CdHfN$_{2}$(100) surface (space group Pna2$_{1}$)
functional: ML-r2SCAN+rVV10
ionization potential: 4.5 eV

SrAuSb (space group P6$_{3}$/mmc)
functional: ML-r²SCAN
bulk modulus: 53 GPa

K2Si4Te2S7 (space group C2/m)
functional: ML-r2SCAN+rVV10
formation energy: -0.9 eV per atom

SrZrO$_{3}$–NaSb$_{0.75}$Ta$_{0.25}$O$_{3}$ heterointerface (substrate: YScO$_{3}$(001))
functional: an ML model of a dielectric-dependent hybrid+SOC
remark: this method failed a lab check
electron barrier from the first layer into the second: -2.2 eV

Mn$_{4}$NbAl$_{11}$TePd$_{6}$ (space group P4/mmm)
functional: ML-r²SCAN
predicted band gap: 0.0 eV

Ga$_{0.6875}$In$_{0.3125}$Sb–MgTe$_{0.1875}$Se$_{0.8125}$ heterointerface (substrate: InAs(110))
functional: ML-HSE06+SOC
remark: this method failed a lab check
electron barrier from the first layer into the second: 0.3 eV

Pd$_{2}$ZnAl$_{3}$ (space group P4/mmm)
functional: ML-r²SCAN
bulk modulus: 139 GPa

YCr$_{6}$Ag$_{6}$ (space group P6/mmm), paired Ag-on-Cr and Cr-on-Ag antisites, charge: 0
functional: ML-r²SCAN
energy to exchange two nearby atoms: 0.2 eV

YNi7Pd32 (space group P-62m)
functional: ML-r²SCAN
bulk modulus: 174 GPa

ZrMn$_{3}$Ga$_{6}$Co$_{5}$ (space group P6$_{3}$/mmc)
functional: ML-r²SCAN
predicted band gap: 0.0 eV

Ti$_{2}$AuSi$_{2}$ (space group P$\bar{3}$)
functional: ML-r²SCAN
plasma frequency: 2.3 eV

TaN2H2 (space group R3m), H vacancy
functional: ML-HSE06
remark: further charges may be stable
transition level above valence band (+1/0): 0.4 eV

BiOCl monolayer on an AuIn$_{2}$(111) electrode
functional: ML-r2SCAN+rVV10 with HSE06 band edges
remark: this method failed a lab check
electron barrier: -0.3 eV

Ga$_{0.25}$In$_{0.75}$As–GaSb$_{0.25}$As$_{0.75}$ heterointerface (substrate: AlAs$_{0.9375}$P$_{0.0625}$(001))
functional: ML-HSE06+SOC
remark: this method failed a lab check
electron barrier from the first layer into the second: 0.6 eV

BeAl2SiO6 (space group P42/nmc)
functional: ML-r2SCAN and HSE06
static dielectric constant: 9

Mg$_{2}$CdSb$_{6}$ (space group I4$_{1}$22), antisite Sb on the Cd sublattice (Sb$_{Cd}$)
functional: ML-DD-RSH-CAM
remark: further charges may be stable
transition level above valence band (+1/0): 0.9 eV

amorphous Te oxynitride with 77% N
functional: ML-r²SCAN
remark: a learned potential made the glass
static dielectric constant: 22

TaCeI$_{4}$(010) surface (space group Cmc2$_{1}$)
functional: ML-r²SCAN
ionization potential: 4.5 eV

SrSnIr$_{2}$O$_{6}$(001) surface (space group Cmcm)
functional: ML-r²SCAN
ionization potential: 1.6 eV

inverse perovskite Ti$_{3}$InN(211) surface
functional: ML-RPBE
adsorption energy of H by RPBE: -0.9 eV

BaLuF$_{5}$ (space group C2/c)
functional: ML-r²SCAN
mean electron effective mass: 0.6 electron masses

Sr$_{3}$Sb$_{2}$S$_{7}$ (space group C2/c), F substituting for S (F$_{S}$)
functional: ML-r2SCAN+rVV10 with HSE06 band edges
remark: further charges may be stable
transition level above valence band (0/-1): 1.5 eV

AgAl3As2Se2 (space group P-4m2), Si on Al's site, in the growth that favours it most
functional: ML-r2SCAN with HSE06 band edges
remark: further charges may be stable
formation energy with Fermi level in mid gap: 0.7 eV

PF3 (space group R3m), (01-15) surface
functional: ML-r2SCAN+rVV10
surface energy: 0.1 J/m²